Compound; Symmetry; Functional; Predicted direct gap Eg^dir [eV]
ordered HgGa0.5Al0.5Se2; I-42m, no. 121; ML-hybrid DFT (HSE06); 1.01